{"compound": "monoclinic Al3Sc7", "space_group": "C2/m", "system": "(1 1 -1)-oriented surface", "method": "ML-DFT-r2SCAN", "surface energy [J/m2]": 1.40}